Estimates for ideal, clean interfaces

Crystal & Method & Remark & W$_{sep}$ [J m-2] \\
\hline
RuAl(110) on B-ended ScB2(11−21) (aluminium diboride structure) & ML-predicted r2SCAN+rVV10 & this method has passed no lab check, and failed one on pairs that react & 4.2 \\
Pnnm Pd2B(010) on Fm-3m Mg2Si(110) & ML-predicted r2SCAN+rVV10 & this method failed a lab check: work of separation & 2.7 \\
TiAl (101) on a Ni$_{3}$C (11$\bar{2}$3) substrate & ML-predicted r2SCAN+rVV10 & - & 4.5 \\
Cu(001) on HfGeO4(001) (scheelite structure) & ML-predicted r2SCAN+rVV10 & this method failed a lab check: a work of adhesion's change between two substrates & 1.1 \\
Re (0001) on an Y$_{4}$C$_{5}$ (010) substrate & ML-predicted r2SCAN+rVV10 & - & 3.8 \\
Fm-3m Cu(110) on I4/m Ga2Te5(121) & ML-predicted r2SCAN+rVV10 & this method failed a lab check: work of separation & 1.6 \\
tetragonal ZrO$_{2}$ (101) on a CaSO$_{4}$ (001) substrate & ML-predicted r2SCAN+rVV10 & - & 0.8 \\
P6/mmm YCu5(0001) on Fm-3m AcH2(110) & ML-predicted r2SCAN+rVV10 & - & 1.6 \\
Ru (10$\bar{1}$0) on a BaMg$_{2}$Bi$_{2}$ (0001) substrate & ML-predicted r2SCAN+rVV10 & this method failed a lab check: work of separation & 2.5 \\
Tb (0001) on a Zr$_{3}$O (0001) substrate & ML-predicted r2SCAN+rVV10 & - & 2.8 \\
Pb (110) on a MnF$_{2}$ (110) substrate & ML-predicted r2SCAN+rVV10 & this method failed a lab check: work of separation & 0.5 \\
Ta$_{2}$Ni (110) on a Zr$_{5}$Al$_{3}$C (0001) substrate & ML-predicted r2SCAN+rVV10 & - & 5.1 \\
Zn (0001) on a HfMo$_{2}$ (110) substrate & ML-predicted r2SCAN+rVV10 & - & 3.4 \\
Ba$_{2}$PbO$_{4}$ (110) on a BaAu$_{2}$P$_{4}$ (001) substrate & ML-predicted r2SCAN+rVV10 & - & 1.5 \\
Y$_{2}$BiO$_{2}$ (101) on a CaAg (010) substrate & ML-predicted r2SCAN+rVV10 & - & 1.2 \\
Mo (110) bonded to ThO$_{2}$ (111) (fluorite structure) & ML-predicted r2SCAN+rVV10 & this method failed a lab check: a work of adhesion's change between two substrates & 1.5 \\